Machine-learning estimates, not calculations

## film of C2/c Cu₆Sn₅(100) on R3̄m KNdTe₂(101̄4)
surrogate r²SCAN+rVV10 results
remark: this method failed a lab check: work of separation
work of separation: 0.66 J/m²